Machine-learning estimates, not calculations

{"compound": "θ-Al2O3", "system": "oxygen vacancy paired with interstitial nickel", "method": "ML-predicted HSE06", "remark": "shallow levels aren't counted", "transition level below conduction band (0/-1) [eV]": 0.41}
{"compound": "HfZrO4", "space_group": "Pc", "system": "P at an O site paired with a W_Hf substitution, an ordered alloy", "method": "estimated HSE06", "remark": "shallow levels aren't counted", "+3/+1 level below the conduction band minimum [eV]": 3.48}
{"compound": "m-HfO2", "system": "complex of substitutional molybdenum on the hafnium sublattice and strontium in place of one hafnium atom", "method": "ML-estimated HSE06", "remark": "shallow levels aren't counted", "transition level below conduction band (+2/0) [eV]": 4.97}
{"compound": "zinc-blende SiGe", "space_group": "F-43m", "system": "nearest-neighbour configuration of Ru at a site normally held by Ge and Mn occupying one Ge site, an ordered alloy", "method": "surrogate HSE06", "remark": "shallow levels aren't counted", "transition level below conduction band (+1/0) [eV]": 0.4}
{"compound": "α-quartz SiO2", "system": "single Al atom replacing Si adjacent to a single Li interstitial", "method": "ML-predicted HSE06", "remark": "shallow levels aren't counted", "energy of the 0/-2 transition below the conduction band bottom [eV]": 0.24}
{"compound": "monoclinic ZrO2", "system": "Be_i-Fe_i pair", "method": "ML-predicted HSE06", "remark": "shallow levels aren't counted", "distance of the +3/+2 level below the conduction band [eV]": 2.14}
{"compound": "wurtzite ZnO", "system": "interstitial Li next to an extra, interstitial Mn atom", "method": "estimated HSE06", "remark": "shallow levels aren't counted", "E_C − ε(+2/+1) [eV]": 0.87}
{"compound": "bulk 2H-WSe2", "system": "lithium in place of one tungsten atom next to substitutional magnesium on the tungsten sublattice", "method": "ML-estimated HSE06", "remark": "shallow levels aren't counted", "depth of the -2/-3 level below the CBM [eV]": 0.15}
{"compound": "β-gallium(III) oxide", "space_group": "C2/m", "system": "pair made of a Ca-for-Ga substitution and the vanadium interstitial", "method": "ML-estimated HSE06", "remark": "shallow levels aren't counted", "transition level ε(+/2+) measured down from the CBM [eV]": 1.82}
{"compound": "zinc-blende GaP", "space_group": "F-43m", "system": "In substituting for Ga paired with Sb occupying one Ga site at nearest-neighbour distance", "method": "ML-HSE06", "remark": "shallow levels aren't counted", "CBM-referenced depth of ε(+2/0) [eV]": 0.97}
{"compound": "wurtzite GaN", "space_group": "P63mc", "system": "Si_Ga-V_N complex", "method": "ML-predicted HSE06", "remark": "shallow levels aren't counted", "+2/+1 thermodynamic level below the CBM [eV]": 0.77}
{"compound": "ZB GaAs", "system": "Ga monovacancy immediately neighbouring Ti at a site normally held by Ga", "method": "ML-estimated HSE06", "remark": "shallow levels aren't counted", "energy of the -1/-2 transition below the conduction band bottom [eV]": 0.78}